Wherever a method is named below, the value is a machine-learned estimate of what it would give, not a calculation or measurement. Some random noise has been added.

Going by estimated hybrid DFT (HSE06), the complex binding energy (neutral defects, energy released on pairing) for a defect pair of a vanadium atom occupying a Ge lattice site and an Y atom occupying a Ge lattice site in rutile GeO₂ (P4₂/mnm) should be 3.8 eV.
The estimated hybrid DFT (HSE06) pairing energy for neutral defects (positive if bound) for F at the S position adjacent to vanadium at the Zn position in cubic ZnS is 1.0 eV.
Property: complex binding energy for neutral pair from neutral constituents (energy cost of separating the pair); system: Pd on Si's site next to interstitial Ti in ZrSiO4 (I41/amd); estimated hybrid DFT (HSE06) value: about 8.98 eV.
The value we adopt for the estimated hybrid DFT (HSE06) pairing energy (energy cost of separating the pair) for neutral pair from neutral constituents of La on Ga's site next to interstitial O in zinc-blende GaP (F-43m) is 1.3 eV.
For Mg on Be's site next to interstitial Co in wurtzite BeO (P63mc), the binding energy of the complex for neutral pair from neutral constituents (energy cost of separating the pair) at the estimated hybrid DFT (HSE06) level of theory is 0.6 eV.
Here the binding energy (positive if they attract) (between neutral defects) for the S-Au pair (S$_{\mathrm{N}}$–Au$_{\mathrm{i}}$) in GaN is given by estimated hybrid DFT (HSE06) as 1.7 eV.
At the estimated hybrid DFT (HSE06) level, the complex binding energy (neutral pair from neutral constituents, energy released on pairing) for a defect pair of As substituting for O and Zn at an interstitial site in cubic scandium sesquioxide (Ia-3) is about 3.10 eV.
The estimated hybrid DFT (HSE06) data give the E_b (positive = bound) for neutral pair from neutral constituents for a complex of manganese at the zinc position and boron at an interstitial site in ZnTe as about 2.9 eV.
If you need the binding energy (positive if they attract) (between neutral defects) for a nearest-neighbor Co_{Ga}–C_{O} pair in monoclinic gallium oxide, estimated hybrid DFT (HSE06) gives about 0.1 eV.
